Calculated results with some random noise added

Compound & Case & Functional & Remark & Binding energy (attraction positive) for Al_Hf(0) + Si_Hf(+1) → Al_Hf–Si_Hf(+1) [eV] \\
\hline
monoclinic HfO2 & Si at a site normally held by Hf as a nearest neighbour of the Al-on-Hf substitution & approximate HSE06 & the host may rearrange around Al_Hf–Si_Hf(+1) & 0.67 \\